Properties predicted by machine learning for real and hypothetical materials.

monoclinic ZrTeSe₄ [P2/m, #10] / ML-HSE06 / predicted Eg 1.05 eV